Crystal  Functional  Result
CaTe (100) deposited on Ba2TiSi2O8 (100)  ML-r²SCAN+rVV10 with HSE06 band edges  Ev(CaTe) - Ev(Ba2TiSi2O8) 4.05 eV
Rb3AuO (110) deposited on CuGaTe2 (110)  ML-r²SCAN+rVV10 with HSE06 band edges  Ev(Rb3AuO) - Ev(CuGaTe2) 0.24 eV
P21/c Ba2Bi2O5(100) on R3m MoS2(0001)  ML-r²SCAN+rVV10 with HSE06 band edges  Ev(Ba2Bi2O5) - Ev(MoS2) -0.22 eV
R-3m CuInO2(11-20) on F-43m BeTe(110)  ML-r²SCAN+rVV10 with HSE06 band edges  Ev(CuInO2) - Ev(BeTe) -0.97 eV
I-42m Ag2ZnSnS4(001) on Pbcn CaB2O4(001)  ML-r²SCAN+rVV10 with HSE06 band edges  Ev(Ag2ZnSnS4) - Ev(CaB2O4) 2.54 eV
NaI (100) deposited on t-ZrO2 (001)  ML-r²SCAN+rVV10 with HSE06 band edges  Ev(NaI) - Ev(ZrO2) 2.36 eV
Fm-3m RbF(100) on Fddd Ag2SO4(011)  ML-r²SCAN+rVV10 with HSE06 band edges  Ev(RbF) - Ev(Ag2SO4) -2.18 eV
K2MgH4 (001) deposited on RuS2 (100)  ML-r²SCAN+rVV10 with HSE06 band edges  Ev(K2MgH4) - Ev(RuS2) 0.59 eV